Estimates for ideal, clean interfaces

## Fm-3m Pt(100) on P4/nmm BiOI(001)
ML-predicted r²SCAN+rVV10 results
remark: this method failed a lab check: work of separation
ideal work of separation (W_sep): 0.94 J/m^2

## olivine-structured BeAl2O4 (101)/Pt (001) interface
ML-predicted r²SCAN+rVV10 results
remark: this method failed a lab check: a work of adhesion's change between two substrates
separation work: 1.72 J/m^2

## Pcca BiGaO3 (001)/P63mc ZnO (11-20)
ML-predicted r²SCAN+rVV10 results
ideal work of separation (W_sep): 1.46 J/m^2

## I4/mmm In (101)/P-3m1 BaMg2As2 (0001)
ML-predicted r²SCAN+rVV10 results
remark: this method failed a lab check: work of separation
ideal work of separation (W_sep): 0.78 J/m^2

## I4/mcm Ba3SiO5(112) on Fm-3m GeTe(110)
ML-predicted r²SCAN+rVV10 results
ideal work of separation (W_sep): 0.44 J/m^2

## P4/mmm NbIr (101)/Pnna BiNbO4 (100)
ML-predicted r²SCAN+rVV10 results
remark: this method failed a lab check: work of separation
ideal work of separation (W_sep): 2.49 J/m^2

## P42/mnm CrO2 (110)/Fm-3m PbSe (110)
ML-predicted r²SCAN+rVV10 results
remark: this method failed a lab check: work of separation
ideal work of separation (W_sep): 1.06 J/m^2

## P63/mmc Co (10-11)/P6222 NbSi2 (10-10)
ML-predicted r²SCAN+rVV10 results
ideal work of separation (W_sep): 4.09 J/m^2

## R-3m B6O (01-12)/Fm-3m SrO (100)
ML-predicted r²SCAN+rVV10 results
ideal work of separation (W_sep): 1.66 J/m^2

## Fm-3m Pd (111)/P4/mbm Nb3B2 (111)
ML-predicted r²SCAN+rVV10 results
ideal work of separation (W_sep): 4.95 J/m^2

## P-421c Pd4S (001)/Pnma Sb2S3 (100)
ML-predicted r²SCAN+rVV10 results
remark: this method failed a lab check: work of separation
ideal work of separation (W_sep): 1.68 J/m^2

## Fm-3m VH2 (110)/P-62m TaN (11-20)
ML-predicted r²SCAN+rVV10 results
ideal work of separation (W_sep): 3.25 J/m^2